Surrogate-model predictions

SrAg₅(0001)/HgF₂(111) stack; ML-estimated r²SCAN+rVV10 (remark: this method failed a lab check: work of separation); work of separation 2.8 J/m²
NiSi₂(111)/FeAl₆(001) stack; ML-estimated r²SCAN+rVV10; work of separation 2.65 J/m²
I4/mmm WSi2(101) on P63/mmc Mo2GaC(0001); ML-estimated r²SCAN+rVV10; work of separation 4.79 J/m²
Sb₂Te(0001)/Li₃P(101̄0) stack; ML-estimated r²SCAN+rVV10 (remark: this method failed a lab check: work of separation); work of separation 0.39 J/m²
Fm-3m PbS(100) on I-4 Cu2ZnGeTe4(100); ML-estimated r²SCAN+rVV10; work of separation 0.25 J/m²
Pnnm NiSb2(010) on R-3c Ga2O3(01-12); ML-estimated r²SCAN+rVV10 (remark: this method failed a lab check: work of separation); work of separation 0.68 J/m²
RbN₃(001)/LiF(100) stack; ML-estimated r²SCAN+rVV10; work of separation 0.18 J/m²
FePt(101)/TmOI(001) stack; ML-estimated r²SCAN+rVV10 (remark: this method failed a lab check: work of separation); work of separation 0.68 J/m²
K(110) on B-terminated MgB₂(0001); ML-estimated r²SCAN+rVV10 (remark: this method has passed no lab check, and failed one on pairs that react); work of separation 1.73 J/m²
Sr₂Nb₅O₉(001)/TmTl(110) stack; ML-estimated r²SCAN+rVV10; work of separation 1.99 J/m²
Fe(110) on B-terminated HfB₂(0001); ML-estimated r²SCAN+rVV10 (remark: this method has passed no lab check, and failed one on pairs that react); work of separation 5.1 J/m²
Ni(100)/Pd₇Se₂(001) stack; ML-estimated r²SCAN+rVV10; work of separation 3.4 J/m²